Q: What does ML-DFT-r2SCAN give for Bi₂BePtO₆ (P2/m, monoclinic)?
A: The hole effective mass is 1.49 m₀.

Q: What does ML-DFT-r2SCAN give for Ba₂LiY₂CoS₉ (P2/c, monoclinic)?
A: The predicted VBM–CBM gap is 0.51 eV.

Task: estimate the ML-r2SCAN+rVV10 result for Cs₂BaPb₂Se₄ (C2/m, monoclinic).
Answer: hole effective mass 1.05 m₀

Q: What does ML-DFT-r2SCAN give for HfO₂ with a W₃Si overlayer (remark: a learned potential made the glass)?
A: The work of separation W_sep without relaxation is 2.08 J m-2.

Task: estimate the ML-r2SCAN+rVV10 with HSE06 band edges result for Fm-3m SrSe(100) on F-43m CdTe(110).
Answer: VBO (SrSe − CdTe) -0.51 eV

Task: estimate the ML-DFT-r2SCAN result for ZrRh21In6N7 (R-3).
Answer: rigidity modulus 82 GPa

Task: estimate the ML-r2SCAN+rVV10 result for the TiN(001)/Ti-ended Ti₅Si₃(101̄1) interface (remark: this method failed a lab check).
Answer: interfacial cleavage energy 2.15 J m-2

Task: estimate the ML-r2SCAN with HSE06's shift result for a-Hf-Y-O (cation ratio Hf:Y = 82:18) (remark: a learned potential made the glass; this method failed a lab check).
Answer: predicted Tauc gap 5.49 eV